Rough figures, taken from calculations and perturbed at random.

If you need the metastable (0/−) CTL below the CBM for Ca at the Hf position next to Ba at the Hf position in baddeleyite-type hafnium oxide (remark: the host may rearrange around Ba_Hf–Ca_Hf(0)), approximate HSE gives about 3.51 eV.
For reference, the approximate HSE metastable (2−/3−) CTL below the CBM for La at the Hf position next to Ba at the Hf position in monoclinic hafnium oxide is 4.33 eV.
Note on a vacant In site next to Zn on the Ga site in monoclinic IGZO (P2/m, #10, ordered arrangement of the alloy atoms) (remark: Zn_Ga–v_In can rearrange into a lower defect): metastable (2−/3−) CTL below the CBM with approximate HSE is 1.88 eV.
The short answer is that the approximate HSE metastable (0/−) CTL below the CBM for a H interstitial defect next to a F interstitial defect in m-zirconia (remark: F_i–H_i can rearrange into a lower defect) is 0.4 eV.
System: a H interstitial defect next to Ge at the Si position in 4H-silicon carbide (P63mc, #186); functional: approximate HSE; metastable (+/0) CTL below the CBM: about 0.64 eV.
Note that the approximate HSE metastable (0/−) CTL below the CBM for a vacant As site next to C at the As position in gallium arsenide is 0.05 eV.
Based on approximate HSE, the metastable (+/0) CTL below the CBM for the O self-interstitial next to W at the Hf position in monoclinic HZO (Pc, #7, ordered arrangement of the alloy atoms) is estimated at 3.91 eV.
